{"formula": "FrZnNiF6", "sg": "Imma", "xc": "ML-r2SCAN+U", "logarithmic volume derivative of the magnetic moment": 0.3}
{"formula": "CoZn3", "sg": "Imma", "xc": "ML-r²SCAN", "logarithmic volume derivative of the magnetic moment": 1.4}
{"formula": "CrGaMn2O6", "sg": "P1", "xc": "ML-r2SCAN+U", "logarithmic volume derivative of the magnetic moment": 0.3}
{"formula": "Au2Sn2Ga16EuBa6", "sg": "C222", "xc": "ML-r²SCAN", "logarithmic volume derivative of the magnetic moment": 0.1}
{"formula": "Al4Mn12MgSi5C2", "sg": "Immm", "xc": "ML-r²SCAN", "logarithmic volume derivative of the magnetic moment": 1.3}
{"formula": "Mo7PrLa8Sr16O48", "sg": "Ibam", "xc": "ML-r2SCAN+U", "remark": "4f moments left out", "logarithmic volume derivative of the magnetic moment": 0.3}
{"formula": "ZnNiTcTi", "sg": "F-43m", "xc": "ML-r²SCAN", "logarithmic volume derivative of the magnetic moment": 5.7}
{"formula": "BGdCl6", "sg": "R-3", "xc": "ML-r2SCAN+U", "logarithmic volume derivative of the magnetic moment": 0.0}
{"formula": "CrY7F12", "sg": "R-3", "xc": "ML-r2SCAN+U", "logarithmic volume derivative of the magnetic moment": 0.2}
{"formula": "Al3FeGd2", "sg": "R-3m", "xc": "ML-r²SCAN", "logarithmic volume derivative of the magnetic moment": 0.2}
{"formula": "Ce2PdB10", "sg": "I4/mmm", "xc": "ML-r²SCAN", "logarithmic volume derivative of the magnetic moment": 2.0}
{"formula": "Ca3CeSi6Os5", "sg": "Ibam", "xc": "ML-r²SCAN", "logarithmic volume derivative of the magnetic moment": 2.4}
{"formula": "In2Pt2Ce", "sg": "P4/mmm", "xc": "ML-r²SCAN", "logarithmic volume derivative of the magnetic moment": 0.6}
{"formula": "Te2NiMgN", "sg": "P4/mmm", "xc": "ML-r²SCAN", "logarithmic volume derivative of the magnetic moment": 2.5}
{"formula": "Co5Sc2GeB2", "sg": "Ibca", "xc": "ML-r²SCAN", "logarithmic volume derivative of the magnetic moment": 4.0}
{"formula": "FrNiNbO2F4", "sg": "C2", "xc": "ML-r2SCAN+U", "logarithmic volume derivative of the magnetic moment": 0.0}